{"compound": "MnAuGe", "space_group": "F-43m", "method": "ML-r2SCAN, quasi-harmonic to first order", "mean linear thermal expansion at 300 K by r2SCAN [10⁻⁶/K]": 12.9}